Estimated by a model fitted to DFT

compound & space group & case & theory & remark & result \\
\hline
α-CaF$_{2}$ & - & $\mathrm{Cd_{Ca}}$-$\mathrm{Li_{Ca}}$ pair & estimated DFT-HSE06 & - & complex binding energy (n-type limit, E$_{F}$ = E$_{c}$, positive if bound) -0.43 eV \\
monoclinic ordered Hf$_{0.5}$Zr$_{0.5}$O$_{2}$ & Pc, monoclinic & $\mathrm{Mg_{Hf}}$-$\mathrm{Cr_{i}}$ pair, an ordered alloy & surrogate DFT-HSE06 & shallow levels aren't counted & (0/−1) level relative to the valence band maximum 3.42 eV \\
cubic Sc2O3 & Ia-3 & interstitial C next to interstitial Na & surrogate DFT-HSE06 & shallow levels aren't counted & (+5/+3) level relative to the valence band maximum 2.15 eV \\
monoclinic HfO$_{2}$ & P2$_{1}$/c, monoclinic & $\mathrm{Fe_{i}}$ migration, +3 charge state & ML-predicted DFT-r2SCAN & - & migration barrier 3.34 eV \\